The following values are all machine-learning estimates of the named functional's results, rather than calculations or measurements. Some random noise has been added.

At the ML-estimated HSE06 level, the binding energy (separated minus paired, all defects neutral) for the Cr_In substitutional defect as a nearest neighbour of an interstitial S atom in In0.5Ga0.5As, with In and Ga in alternate (001) planes (the real alloy is mostly random) is 0.6 eV.
For a system consisting of the In(101)/rock salt-type TaN(110) junction incorporating Cr at a coverage of 0.36 ML (remark: this method has passed no lab check, and failed one on pairs that react), the ML-estimated r2SCAN+rVV10 relaxed work of adhesion is 2.57 J/m².
Entry for a single Pt adatom in the first coordination shell of the W adatom in monolayer WSe2 (remark: all defects neutral): ML-estimated HSE06 pairwise binding energy = 0.2 eV.
ML-estimated r2SCAN segregation energy for a single H interstitial at the SiGe(110) face beneath a layer of TiSi2 (remark: an idealized interface): -1.61 eV.
Going by ML-estimated r2SCAN, the best-site segregation energy for the Rh2Ge/SiGe(001) heterointerface hosting the Au_i defect (remark: an idealized interface) should be about -1.9 eV.
When the Ni interstitial with Mn occupying one Si site as its nearest neighbour in SiGe (F-43m) is treated with ML-estimated HSE06, the complex binding energy (sum of the two neutral formation energies minus that of the neutral pair) is about 1.6 eV.
For a system consisting of Pd(111) in contact with BaO(001) (rock salt structure) across an interface containing 7.0 S atoms per square nanometre (remark: not checked against measurements), the ML-estimated r2SCAN relaxed separation energy per unit area is 0.45 J/m².
In this work, the impurity-modified work of separation for TaN(001) (rock salt structure) covered first with S at a coverage of 2/3 ML and then with Mo(110) (remark: this method has passed no lab check, and failed one on pairs that react) at the ML-estimated r2SCAN+rVV10 level is 1.55 J/m2.
The ML-estimated r2SCAN data give the solute segregation energy (energy with the dopant at its preferred interface site less that with it in the semiconductor) for Zr at an interstitial site at an interface site in the Rh2Sb/Si(001) stack (remark: an idealized interface) as -2.5 eV.
In ML-estimated HSE06, the defect-pair binding energy associated with the 1NN complex of substitutional Y on the Si site with the Nb_i defect in silicon (remark: all defects neutral) is 2.3 eV.
Here the complex binding energy (sum of the two neutral formation energies minus that of the neutral pair) for F on the Ge sublattice as a nearest neighbour of the Mn_i defect in SiGe (F-43m) is given by ML-estimated HSE06 as 2.4 eV.
Note on TiAl(101) on baddeleyite-type HfO2(-111) with N at a coverage of 0.50 ML trapped beneath the film (remark: not checked against measurements): relaxed separation work with ML-estimated r2SCAN is 1.03 J/m2.
The ML-estimated HSE06 data give the binding energy (cost of moving the two defects far apart, all species neutral) for the first-neighbour pair formed by interstitial Fe and Li at an interstitial site in Ge as about 1.17 eV.
For reference, the ML-estimated HSE06 defect binding energy (pair and separate parts all uncharged, positive means bound) for the Fe_Ge substitutional defect immediately neighbouring substitutional B on the Ge site in Ge is -0.1 eV.
The ML-estimated r2SCAN value of the impurity-modified work of separation for the Ni(001)/LiF(110) (rock salt structure) interface after the addition of 3.7 atoms/nm² of Cr (remark: not checked against measurements) is about 1.0 J/m².
System: the Sb-on-N substitution and Al on the B sublattice on neighbouring sites in BN (F-43m) (remark: all defects neutral); functional: ML-estimated HSE06; defect-pair binding energy: -0.4 eV.
